These calculated values have been blurred a little, so none is exact

Calculations on the H(i)–Ge(Al) center in wurtzite AlN with approximate hybrid DFT (HSE06) yield a transition level ε(0/-2) measured from the VBM of 4.72 eV.
With approximate hybrid DFT (HSE06), we obtain for Ba on Hf's site next to Nb on Hf's site in monoclinic HfO2 in P21/c (remark: the host may rearrange around Ba_Hf–Nb_Hf(+1)) a transition level ε(+1/-1) measured from the VBM of 0.72 eV.
With approximate hybrid DFT (HSE06), we obtain for the Va(O)–Va(O) center in A-La2O3 (remark: v_O–v_O(+4) may not be converged) a transition level ε(+4/+3) measured from the VBM of 3.08 eV.
With approximate hybrid DFT (HSE06), we obtain for the Ta(Zr)–Al(Zr) center in baddeleyite (ZrO2) (remark: at or just beyond a band edge in HSE06) a transition level ε(-1/-2) measured from the VBM of 4.92 eV.
Calculations on the Zn(Ga)–Zn(Ga) center in Ga1 In1 O4 Zn1 in P2/m (alloy in an ordered configuration) with approximate hybrid DFT (HSE06) yield a transition level ε(0/-1) measured from the VBM of 0.8 eV.
With approximate hybrid DFT (HSE06), we obtain for W on Hf's site next to Y on Zr's site in HfZrO4 in Pc (an ordered alloy) a transition level ε(-2/-3) measured from the VBM of 5.16 eV.
Calculations on the Y(Al)–C(O) center in α-Al2O3 in R-3c with approximate hybrid DFT (HSE06) (remark: the host may rearrange around C_O–Y_Al(+2)) yield a transition level ε(+2/+1) measured from the VBM of 2.89 eV.
With approximate hybrid DFT (HSE06), we obtain for the point defect H(i) in zinc-blende SiGe in F-43m (alloy in an ordered configuration) a transition level ε(+1/-1) measured from the VBM of 0.54 eV.